# Approximate values from a learned model for materials that may not exist

ML-r2SCAN+rVV10 shifted to the HSE06 gap gives cesium zirconium uranium selenide (Cs$_2$ZrUSe$_6$) [Fm$\bar{3}$m] an estimated absorption edge offset above E$_g$ of 0.083 eV. ML-r2SCAN+U shifted to the HSE06 gap predicts that WGaMnSc$_2$La$_2$O$_{12}$ [C2/m] has an estimated absorption edge offset above E$_g$ of 0.249 eV. ML-r2SCAN+rVV10 shifted to the HSE06 gap predicts that francium tin chloride (Fr$_2$SnCl$_6$) [Fm$\bar{3}$m] has an estimated absorption edge offset above E$_g$ of 0.316 eV. ML-r2SCAN+U shifted to the HSE06 gap predicts that Co$_3$As$_4$O$_6$F$_6$ [R3m] has an estimated absorption edge offset above E$_g$ of 0.406 eV. ML-r2SCAN+rVV10 shifted to the HSE06 gap gives rubidium strontium bromide (Rb$_6$SrBr$_8$) [Fm$\bar{3}$m] an estimated absorption edge offset above E$_g$ of 0.011 eV. ML-r2SCAN+rVV10 shifted to the HSE06 gap gives cesium gold bismuth phosphide (Cs$_4$Au$_2$BiP) [Amm2] an estimated absorption edge offset above E$_g$ of 0.334 eV. ML-r2SCAN+rVV10 shifted to the HSE06 gap gives Ge$_{10}$H$_{10}$N$_2$O$_3$ [P$\bar{1}$] an estimated absorption edge offset above E$_g$ of 0.189 eV. ML-r2SCAN shifted to the HSE06 gap gives strontium beryllium iridium oxide (Sr$_2$Be$_{15}$Ir$_2$O$_{22}$) [P4$_2$] an estimated absorption edge offset above E$_g$ of 0.045 eV. ML-r2SCAN shifted to the HSE06 gap gives lithium magnesium aluminum phosphide (LiMgAl$_3$P$_4$) [Pmn2$_1$] an estimated absorption edge offset above E$_g$ of 0.834 eV. ML-r2SCAN+rVV10 shifted to the HSE06 gap predicts that Rb4HIF2 [P2/m, monoclinic] has an estimated absorption edge offset above E$_g$ of 0.188 eV. ML-r2SCAN shifted to the HSE06 gap gives Ag$_2$SiF$_6$ [P4$_2$/mnm] an estimated absorption edge offset above E$_g$ of 0.903 eV. ML-r2SCAN+rVV10 shifted to the HSE06 gap gives Zn$_6$H$_8$Cl$_2$As$_4$O$_2$ [P2$_1$/c] an estimated absorption edge offset above E$_g$ of 0.290 eV.